Surrogate-model predictions

Q: What does estimated HSE06 give for Hf migration by the interstitial mechanism in LiTaO3 (space group R3c) (rhombohedral, charge +4)?
A: The rate-limiting migration barrier is 3 eV.

Q: What does ML-estimated HSE06 give for one Br atom in place of a host O atom and Mg occupying one Hf site side by side in Hf0.5Zr0.5O2 in hafnia's polar orthorhombic form, with Hf and Zr in alternate (001) planes (remark: shallow levels aren't counted)?
A: The +1/-1 level, VBM-referenced is 1.38 eV.

Q: What does ML-predicted HSE06 give for C at a site normally held by O in the first coordination shell of S substituting for O in alpha-Al2O3 (space group R-3c) (remark: shallow levels aren't counted)?
A: The +4/+3 level below the conduction band minimum is 6.28 eV.

Q: What does surrogate HSE06 give for substitutional Zn on the Ga sublattice beside substitutional Si on the Ga sublattice in CuAu-I ordered InGaAs2 (space group P-4m2) (an ordered alloy)?
A: The fixed-charge binding energy (q = 0) is 0.29 eV.

Q: What does ML-estimated HSE06 give for interstitial Ce beside Ta replacing a Ce atom in fluorite CeO2 (remark: shallow levels aren't counted)?
A: The ε(+2/+1) above the valence band maximum is 3.17 eV.

Q: What does ML-HSE06 give for Ag on Si's site next to interstitial Li in 4H-SiC (remark: shallow levels aren't counted)?
A: The (-1/-2) level measured from the valence band maximum is 1.82 eV.

Task: estimate the surrogate HSE06 result for S on F's site next to Si on Ca's site in CaF2 (space group Fm-3m).
Answer: E_B (neutral) 3.47 eV

Q: What does ML-estimated HSE06 give for N on O's site next to N on O's site in cubic Y2O3 (space group Ia-3)?
A: The binding energy of the pair in charge state -2 is -0.26 eV.

Task: estimate the ML-HSE06 result for the Ba_Hf-O_i complex in HfO2 (space group Pca21) (remark: shallow levels aren't counted).
Answer: transition level above valence band (-2/-4) 2.62 eV

Q: What does estimated HSE06 give for the Ga_Al-Sn_Al pair in wurtzite AlN (space group P63mc) (remark: shallow levels aren't counted)?
A: The +1/-1 level relative to the VBM is 4.49 eV.

Task: estimate the surrogate r2SCAN result for substitutional K on the Co sublattice diffusing with a Co vacancy in CoSi2 (fluorite-type).
Answer: hopping barrier for long-range diffusion 2.88 eV

Task: estimate the estimated HSE06 result for the Ba_Zr substitutional defect as a nearest neighbour of one P atom in place of a host O atom in monoclinic ZrO2.
Answer: pair binding energy (Ba_Zr(0) + P_O(+5) → Ba_Zr–P_O(+5)) 3.67 eV